Estimates, from a fitted model

For each compound: ML-estimated formation enthalpy [eV atom⁻¹]; ML-estimated Debye temperature [K]
Al3O: -1.1, 545
SrI2(H2O)2: -1.4, 187
Cs4NiI6: -1.3, 96.1
Cs2AgErCl6: -2.2, 169
Ru17P31 (P-4n2): -0.60, 628
Na5SmI2Br6: -1.8, 159
NaSrF3: -3.7, 391
Na3Ta4I3Cl6O16: -1.9, 222
Mo2.6Pt1.4: -0.22, 372
Ba2YAsO6: -3.0, 488
Te2GeH4O10: -1.2, 411
RhMoO4: -1.5, 533
EuBr3 (europium(III) bromide): -2.0, 149
Zr3S4 (Immm): -1.8, 361
Lu4.8Ce0.2Ge3: -0.9, 256
SrZn4Ge2MoO12: -2.1, 407
Nd0.93Sm0.07ScO3: -3.9, 519
Li7CdH8Br5O6: -1.5, 260
MgAs2: -0.41, 267
CrFeH2O5: -1.5, 404
V11S3: -0.54, 473
SnBr0.09Cl2.91: -1.1, 153
Ta0.9V0.1C0.96: -0.71, 597
Tb2Zr2NiO8: -3.4, 471